Estimates, from a fitted model

For each compound: ML-estimated refractive index; ML-estimated highest optical phonon frequency [cm⁻¹]; ML-estimated forbidden gap [eV]; ML-estimated average atomic volume [Å³]
potassium thallium vanadium oxide KTlV₂O₆ is 1.94, 972, 2.61, 16.92
AlSb0.3As0.7 is 3.05, 372, 1.75, 24.4
SrFe(SiO3)2 is 1.73, 1055, 3.21, 11.96
CaGe₂(BS₄)₂ is 2.29, 707, 3.09, 20.8
SrFCl₀.₆Br₀.₄ is 1.68, 329, 7.28, 20.3
BaSc2Si2O8 is 1.81, 1005, 6.05, 12.73
GaTeBr is 2.49, 284, 2.44, 31.4
barium manganese oxide Ba₂MnO₄ is 2.18, 636, 1.39, 15.75
CuH₄Ba₂(ClO₂)₂ is 1.73, 2777, 2.93, 14.75
Mg₂B₂H₈S₃O₁₂ (#198) is 1.56, 3038, 7.21, 9.34
KGa3NiSb3Cl21 is 1.78, 410, 3.13, 28.7
sodium cadmium chloride Na₂CdCl₄ is 1.60, 257, 5.24, 24.5
terbium magnesium copper oxide Tb₂Mg₄Cu₃O₁₀ is 2.19, 657, 1.81, 10.94
SnCl4 is 1.68, 402, 4.64, 31.7
N₂H₈SeCl₆ (#225) is 1.77, 2432, 3.21, 14.98
ClH₄AlO₃ is 1.53, 3472, 7.52, 10.88
Mn0.9604Si0.0196Fe0.01Sn0.97Sc0.04B2O6 is 1.83, 1264, 3.44, 10.07
K5Tl2Cl11 is 1.66, 280, 3.22, 29.1
CaH₂SO₅ is 1.56, 2782, 7.74, 10.88
thulium bromide TmBr₃ (#148) is 1.87, 212, 5.07, 33.5
lanthanum aluminum oxide La₃Al₅O₁₂ is 1.87, 876, 5.74, 12.21
Ca2.7Ba0.3Al2Ge3O12 is 1.80, 887, 5.61, 11.27
BeAlGeS4(SH) is 2.20, 1288, 3.48, 18.95
NaSc(CO₃)₂ is 1.68, 1494, 5.68, 11.11